formula & symmetry & functional & result \\
\hline
Ca3CuAg2 & Pnma, #62 & ML-r2SCAN & calculated density 4.26 g/cc \\
Ca2Y6Ti9Zn3N5 & P-1, #2 & ML-r2SCAN & −ε_1/ε_2 at 633 nm 0.05 \\